Machine-learning estimates, not calculations

formula, symmetry, system, method, binding energy (positive if they attract) (between neutral defects) [eV]
monoclinic hafnium dioxide, P21/c, substitutional arsenic on the hafnium site neighboring fluorine at an interstitial site, ML-estimated HSE06, 2.84